Estimates, from a fitted model

For each compound: ML-estimated band gap [eV]; ML-estimated bulk modulus B [GPa]; ML-estimated thermal conductivity λ [W/(m K)]; ML-estimated microhardness [gigapascals]; ML-estimated enthalpy of formation [eV atom⁻¹]
CuIrS2: 1.18, 110, 8.2, 3.96, -0.39
CoC2O2N2: 3.86, 37, 4.25, 4.16, -0.49
Al0.94In0.06N: 5.33, 200, 26.8, 16.5, -1.54
Zn3Sn2Rb2Se8: 1.99, 21, 0.86, 1.70, -0.84
FeSr2SO6: 2.59, 100, 2.29, 5.4, -2.46
BiMg2VO6: 2.94, 79, 2.19, 5.4, -2.43
Li0.7NbAg6.3S6: 1.70, 46, 0.272, 1.16, -0.45
Ga0.05In0.95Ag1.75Sb5.75Se11: 0.96, 34, 0.54, 1.05, -0.27
Ti0.97Te0.028NiV0.03O3: 2.44, 190, 4.18, 7.7, -2.45
Ni5In2O8: 2.64, 190, 10.7, 7.3, -1.46
Ge0.32Si0.68: 1.02, 90, 69, 9.3, -0.06
NiSr2N2: 1.13, 70, 3.83, 4.96, -0.70
CuErEuSe3: 1.78, 51, 1.26, 1.99, -1.74
RbTm2InS7: 2.37, 43, 1.30, 2.59, -1.50
P2Pb3Se8: 1.63, 30, 0.62, 1.08, -0.34
TePOs: 0.88, 150, 12.0, 9.5, -0.36
Ir4Re2O13: 0.82, 270, 12.3, 13.9, -1.12
Ge0.18TePb0.82: 0.29, 39, 1.22, 0.501, -0.32
NiCaSe2: 0.42, 53, 2.04, 2.07, -1.18
Al0.1Ga0.9P: 2.28, 90, 28.2, 8.6, -0.54
tellurium dibromide (TeBr2): 1.91, 13, 0.97, 0.75, -0.32
NaV4Zn6N11: 1.95, 130, 6.0, 9.4, -0.59
Tm3Bi0.08Sb0.92O7 (space group Fm-3m): 4.10, 160, 1.54, 11.1, -3.28
KAs0.92Nb0.08F6: 5.58, 8, 1.61, 1.15, -2.61